RbHoSe<sub>2</sub>(0001) covered by Nb<sub>3</sub>Si<sub>2</sub>(100) by ML-r²SCAN+rVV10 -> interfacial dipole energy 2.39 eV
In2Ni3AsPtO9 (space group Cm) by ML-r²SCAN+U -> largest local spin moment inside an integration sphere 1.70 μB